HfZr2Pt2(2 0 1) surface [P4/mbm]
functional: ML-r²SCAN
surface energy: 1.79 J/m^2